Machine-learning estimates, not calculations

With ML-estimated HSE06, we obtain for the Sn_Hf-O_i pair in HfO2 (space group Pca21) (remark: shallow levels aren't counted) a distance of the +2/0 level below the conduction band of 5.1 eV.